The numbers that follow are not calculations or measurements: all are machine-learned estimates of what the specified method would give. Some random noise has been added.

Within the surrogate r2SCAN approximation, the energy of segregation (dopant at the optimal interface site minus dopant in the semiconductor) for an extra S atom between lattice sites at the interface of SiGe(001) with an overlayer of Pt2Si (ThH2 type) (remark: an idealized interface) takes the value -2.75 eV.
If you need the bulk-to-interface segregation energy for the B interstitial placed at the VGe2-on-SiGe(001) interface (remark: an idealized interface), surrogate r2SCAN gives -3.5 eV.
According to surrogate r2SCAN, the interface segregation energy for a single As atom replacing Si placed at the CaGe-on-Si(110) interface (remark: an idealized interface) equals -1.5 eV.
The surrogate r2SCAN functional places the segregation energy (negative when the best interface site is more stable than a site inside the semiconductor) for the Cr interstitial at the interface that Si(110) forms with CoSi (FeSi type) (remark: an idealized interface) at about -2.1 eV.
When interstitial H at the boundary between SiGe(001) and a film of ZrC (rock salt) (remark: an idealized interface) is treated with surrogate r2SCAN, the bulk-to-interface transfer energy (dopant energy at the best interface site minus that in the semiconductor) is -1.2 eV.
This section concerns an interstitial Ru atom at the boundary between Si(111) and a film of TiGe2 (C54) (remark: an idealized interface), whose segregation energy per dopant atom in surrogate r2SCAN is -1.8 eV.
The short answer is that the surrogate r2SCAN interfacial segregation energy (energy at the preferred interface site, taking the semiconductor interior as zero) for interstitial Sc at the interface of Si(111) with an overlayer of PdGe (MnP type) (remark: an idealized interface) is -1.8 eV.
Surrogate r2SCAN predicts the interfacial segregation energy (energy at the preferred interface site, taking the semiconductor interior as zero) for vanadium at an interstitial site at the junction of Sn and Si(111) (remark: an idealized interface) to be -1.13 eV.
Density functional theory with surrogate r2SCAN puts the segregation energy (energy change on moving the dopant from inside the semiconductor to its most stable interface site) for PdSi on Ge(001) with an extra Mn atom between lattice sites at the interface (remark: an idealized interface) at -2.0 eV.
For Ag at an interstitial site at the interface of Ge(001) with an overlayer of ScSi (CrB type) (remark: an idealized interface), surrogate r2SCAN gives the segregation energy per dopant atom as -2.39 eV.
Our surrogate r2SCAN estimate of the minimum segregation energy (interface minus semiconductor interior, at the most favourable site) for the LaSi (FeB type)/Ge(110) heterointerface hosting interstitial Mo (remark: an idealized interface) is -3.4 eV.
Method: surrogate r2SCAN; property: interface segregation energy (lowest-energy interface site minus semiconductor bulk site); structure: Cr at an interstitial site at an interface site in the TiOs/Si(111) stack (remark: an idealized interface); value: about -1.8 eV.
For the interfacial segregation energy (energy at the preferred interface site, taking the semiconductor interior as zero) of an interface between W5Si3 (W5Si3 type) and Si(111) containing interstitial Pd (remark: an idealized interface), surrogate r2SCAN yields -1.6 eV.
Applied to an extra Mo atom between lattice sites at an interface site in the Re2P/Si(001) stack (remark: an idealized interface), surrogate r2SCAN gives the solute segregation energy (energy with the dopant at its preferred interface site less that with it in the semiconductor) as about -3.2 eV.
Surrogate r2SCAN predicts the bulk-to-interface transfer energy (dopant energy at the best interface site minus that in the semiconductor) for interstitial Co at an interface site in the Ta5Sb4/Ge(111) stack (remark: an idealized interface) to be -2.3 eV.
